Estimates, from a fitted model

# ML-estimated band gap [eV]; ML-estimated highest zone-centre phonon frequency [cm⁻¹]; ML-estimated Debye θ [kelvin]; ML-estimated formation enthalpy [eV/atom]
Ba3Sn0.52Bi2.48Se8: 0.76 210 180 -1.18
CsRbP2Se7.92S0.08: 2.26 470 140 -0.57
CdZn1.8O6Pt1.2: 2.16 660 350 -1.19
TiMnTe2O8: 2.44 840 410 -1.89
Cs2SnI0.57Br5.43: 2.35 210 110 -1.43
LuY(FeO3)2: 1.83 670 490 -2.84
NaCl0.75I0.25: 6.85 180 250 -1.95
K2ZnSi2S6 (No. 9): 3.81 600 260 -1.18